Predictions of a model fitted to DFT for materials that may not exist

ML-r2SCAN meta-GGA run on MoNiPt [Cm] finished: predicted band gap in the presence of spin-orbit coupling = 0.00 eV
ML-r2SCAN meta-GGA run on Ni14NbRh [Cmmm] finished: R at λ = 550 nm = 65.4 %
ML-r2SCAN meta-GGA run on Nb7GaFe3Ge3B [R-3m] finished: magnon energy bandwidth = 249 meV
ML-r2SCAN meta-GGA run on Sr6AlBi2C12 [C2/m] finished: phonon free energy Fph(600 K) = -65 meV/atom
ML-r2SCAN meta-GGA run on Pt3Ni8 [C2/m] finished: cell volume per atom = 12.0 Å³/atom
ML-r2SCAN meta-GGA run on LaSm2O4I [P4/mmm] finished: ZPVE = 47.2 meV/atom
ML-HSE06, on the structure from r²SCAN, of the electrons alone, at long wavelengths run on LiS3 [Imm2] finished: optical anisotropy Δn = 0.601
ML-r2SCAN meta-GGA run on Ag2ZrO3 [Cmcm] finished: energy separation ΔE to the next valence band = 0.054 eV
ML-r²SCAN+rVV10 run on MgBeSn2As4 [I-4] finished: effective mass of conduction electrons within the a–b plane = 0.121 m_0
ML-r²SCAN+rVV10 with HSE06 band edges run on R-3 NiTiO3(0001) on C2/c Y2SiO5(20-1) finished: conduction-band edge of NiTiO3 above that of Y2SiO5 = -1.88 eV
ML-r2SCAN meta-GGA run on NiRhZnIn [Pmmm] finished: ε′(633 nm) = -4.7
ML-r²SCAN+rVV10 shifted to the HSE06 gap run on N10H18 [P2_1/c] finished: optical constant n at 589 nm = 1.63
ML-r2SCAN meta-GGA run on Zr12Sc12Zn3Ni10Pt3 [Cm] finished: R at λ = 633 nm = 53.8 %
ML-r2SCAN meta-GGA run on BaNi2S4 [P2_1/m] finished: elastic anisotropy index Aᵁ = 0.91
ML-r²SCAN+rVV10 run on non-crystalline Si27Sb21Te27Se25 (remark: a learned potential made the glass) finished: mean coordination = 2.8
ML-r²SCAN with HSE06 band edges run on CaCl2 [Pnma], O atom occupying a Cl lattice site, in the growth that favours it most (remark: further charges may be stable) finished: formation energy E_f of the defect with charge +2 for a Fermi level at the top of the valence band = 0.78 eV